According to ML-r2SCAN, ScTiNbSi4 (space group I4/mmm) has a bare plasma frequency ωpl of 3.43 eV.
According to ML-HSE06, a Zn-on-Bi antisite in CsZnBi (space group Cmcm, #63) (remark: further charges may be stable) has an acceptor ionization energy (0/−1) of 0.64 eV.
At the ML-HSE06 with spin-orbit coupling where it matters, averaged at 300 K, over all directions level, Al₂Co₂Ir₄Se₄S₇ (space group P2₁/c, #14) (carriers: holes) shows an average effective mass of holes with the HSE06 hybrid functional of 0.98 m0.
According to an ML model of the study of a defect (r2SCAN, against HSE06's band edges), a Ti atom occupying a Zr lattice site in ZrO₂ (space group P2₁/c, #14) (remark: further charges may be stable) has a mid-gap defect formation energy in the most favourable chemical-potential limit of 0.63 eV.
According to ML-RPBE, Pd₅SnIr(001) surface (space group P4/mmm, #123) has an Ead of C using RPBE of 2.28 eV.
According to ML-r2SCAN with HSE06 band edges, a Co atom occupying an Al lattice site in Ga₃AlN₄ (space group Cm, #8) (remark: further charges may be stable) has an E(+1/0) - E_VBM of 0.79 eV.
At the ML-r2SCAN+rVV10 level, KLiZn₂As₂(0001) surface (space group P-3m1, #164) shows an ionization potential (IP) of 1.51 eV.
At the ML-r2SCAN level, Sr₉Bi₂Te₆ (space group P-1, #2) shows a shear modulus of elasticity of 17.8 GPa.
According to ML-r2SCAN+rVV10, the (211) surface of Ca2Y3Cu5Ni4Ag6 (space group Pmmn) has a workfunction of 3.68 eV.
At the ML-r2SCAN and r2SCAN+rVV10 level, P₃InS₆ (space group R-3m, #166) shows an εs of 16.5.
According to ML-r2SCAN with hybrid band edges, amorphous In2O3 on GaSb (remark: a learned potential made the glass; this method failed a lab check) has a conduction band offset of In₂O₃ with respect to GaSb of -1.02 eV.
At the ML-PBEsol level, Zr₂Ni₇AgP₄ (space group P4/mmm, #123) shows a room-temperature resistivity of 45.9 μΩ-cm.